# Output of a DFT surrogate for real and hypothetical materials

| Crystal | Theory | Remark | Work of separation [J m-2] |
|---|---|---|---|
| BL GeSb2Te4 | ML-r2SCAN+rVV10 | this method failed a lab check | 0.33 |
| BL HfTe2 | ML-r2SCAN+rVV10 | this method failed a lab check | 0.31 |
| BL NbTe2Br2 | ML-r2SCAN+rVV10 | this method failed a lab check | 0.24 |
| BL VTe2 | ML-r2SCAN+rVV10 | this method failed a lab check | 0.36 |
| BL Cu2As4Se3Cl2 | ML-r2SCAN+rVV10 | this method failed a lab check | 0.33 |
| BL RhNH3F3 | ML-r2SCAN+rVV10 | this method failed a lab check | 0.55 |
| BL CrSeTe3 | ML-r2SCAN+rVV10 | this method failed a lab check | 0.35 |
| BL Nb2CuS4 | ML-r2SCAN+rVV10 | this method failed a lab check | 0.40 |
| BL Co(OH)2 | ML-r2SCAN+rVV10 | this method failed a lab check | 0.62 |
| BL YRhTe4 | ML-r2SCAN+rVV10 | this method failed a lab check | 0.42 |
| bilayer black P | ML-r2SCAN+rVV10 | this method failed a lab check | 0.37 |
| BL AgInI4O12 | ML-r2SCAN+rVV10 | this method failed a lab check | 0.78 |
| BL Nb3I8 | ML-r2SCAN+rVV10 | this method failed a lab check | 0.25 |
| bilayer Hf3Te2 | ML-r2SCAN+rVV10 | this method failed a lab check | 0.46 |
| bilayer FeI3 | ML-r2SCAN+rVV10 | this method failed a lab check | 0.21 |
| BL Ta3SeI7 | ML-r2SCAN+rVV10 | this method failed a lab check | 0.26 |
| bilayer Bi3Te4 | ML-r2SCAN+rVV10 | this method failed a lab check | 0.33 |
| BL NbSiTe3 | ML-r2SCAN+rVV10 | this method failed a lab check | 0.31 |
| BL Ca(OH)2 | ML-r2SCAN+rVV10 | this method failed a lab check | 0.46 |
| bilayer Ca2N | ML-r2SCAN+rVV10 | this method failed a lab check | 0.50 |
| BL LaTe2As | ML-r2SCAN+rVV10 | this method failed a lab check | 0.36 |
| BL GeTe2 | ML-r2SCAN+rVV10 | this method failed a lab check | 0.33 |
| bilayer Sr2CoTe2Br2 | ML-r2SCAN+rVV10 | this method failed a lab check | 0.28 |
| BL FeO(OH) | ML-r2SCAN+rVV10 | this method failed a lab check | 0.91 |
| bilayer YTe3 | ML-r2SCAN+rVV10 | this method failed a lab check | 0.38 |
| BL AgAlP2Se6 | ML-r2SCAN+rVV10 | this method failed a lab check | 0.26 |
| BL AgIO3 | ML-r2SCAN+rVV10 | this method failed a lab check | 0.74 |
| BL HfTeS4 | ML-r2SCAN+rVV10 | this method failed a lab check | 0.26 |
| BL TiTe2O8 | ML-r2SCAN+rVV10 | this method failed a lab check | 0.51 |
| BL PdS2 | ML-r2SCAN+rVV10 | this method failed a lab check | 0.40 |
| bilayer TiTe5 | ML-r2SCAN+rVV10 | this method failed a lab check | 0.29 |
| BL PdPS3 | ML-r2SCAN+rVV10 | this method failed a lab check | 0.28 |